Surrogate-model predictions

cubic LaNi₂(110)/rhombohedral KSmS₂(101̄4) by ML-r²SCAN+rVV10 (remark: this method failed a lab check: work of separation) -> work of separation W_sep 1.25 J/m2
cubic CaS(100)/hexagonal ZnO(101̄0) by ML-r²SCAN+rVV10 -> work of separation W_sep 0.94 J/m2
Fd-3m YPt2(110) on Pm-3n Nb3Sn(110) by ML-r²SCAN+rVV10 -> work of separation W_sep 5.3 J/m2
cubic YPd₃(110)/B1 LiF(100) by ML-r²SCAN+rVV10 (remark: this method failed a lab check: work of separation) -> work of separation W_sep 0.78 J/m2
hexagonal AlB₂(0001)/orthorhombic BaI₂(100) by ML-r²SCAN+rVV10 (remark: this method failed a lab check: work of separation) -> work of separation W_sep 0.32 J/m2
Co(0001) on a MoN-terminated δ-MoN-type MoN(112̄0) substrate by ML-r²SCAN+rVV10 (remark: this method has passed no lab check, and failed one on pairs that react) -> work of separation W_sep 3.54 J/m2
tetragonal Pd₄Se(110)/monoclinic Ni₃Sn₄(100) by ML-r²SCAN+rVV10 -> work of separation W_sep 3.4 J/m2
cubic MgAg(110)/hexagonal YSF(101̄0) by ML-r²SCAN+rVV10 (remark: this method failed a lab check: work of separation) -> work of separation W_sep 0.54 J/m2
TaN(101̄0) [P6̄m2]/tetragonal CuAlSe₂(103) by ML-r²SCAN+rVV10 (remark: this method failed a lab check: work of separation) -> work of separation W_sep 0.57 J/m2
cubic GaAs(100)/tetragonal SrHCl(001) by ML-r²SCAN+rVV10 -> work of separation W_sep 0.51 J/m2
hexagonal ScTe(101̄0)/hexagonal CdS(101̄0) by ML-r²SCAN+rVV10 (remark: this method failed a lab check: work of separation) -> work of separation W_sep 0.62 J/m2
Pt₃Sn(111) on a matlockite-type LaOCl(001) substrate by ML-r²SCAN+rVV10 (remark: this method failed a lab check: a work of adhesion's change between two substrates) -> work of separation W_sep 0.46 J/m2
cubic ZrRu(100)/cubic BAs(110) by ML-r²SCAN+rVV10 (remark: this method failed a lab check: work of separation) -> work of separation W_sep 3.55 J/m2
Pnma PtGe(101) on P42/mnm CoGa3(111) by ML-r²SCAN+rVV10 -> work of separation W_sep 2.26 J/m2
Fm-3m Pd(100) on Cmmm BiTi8O7(010) by ML-r²SCAN+rVV10 -> work of separation W_sep 3.36 J/m2
P21/m Nb2Se3(10-1) on P42/mnm SnO2(110) by ML-r²SCAN+rVV10 (remark: this method failed a lab check: work of separation) -> work of separation W_sep 0.59 J/m2